ML estimates for known or invented materials (not simulated directly)

We ran ML-r²SCAN on orthorhombic Ga₃Pd₅ (310) (Cmmm) and found that its surface energy per unit area is 1.29 J/m2.
When a fluorine dopant on an oxygen site (F_O) in orthorhombic Au₂O₃ (Fdd2) is calculated with ML-HSE06 (remark: further charges may be stable), the acceptor ionization energy (0/-) is 2.03 eV.
When a vacant gallium site (Va_Ga) in cubic ordered Ga₀.₇₅Al₀.₂₅As (P4̄3m) (in the growth regime where the defect forms most readily) is calculated with ML-r2SCAN+rVV10 with HSE06 band edges (remark: further charges may be stable), the formation energy for E_F in the middle of the band gap is 2.54 eV.
We ran ML-r2SCAN+rVV10 with HSE06 band edges on an aluminum dopant on a zinc site (Al_Zn) in tetragonal Hg₂SrTe₄Zn (I4̄) (in the growth regime where the defect forms most readily) (remark: further charges may be stable) and found that its formation energy for E_F in the middle of the band gap is -0.08 eV.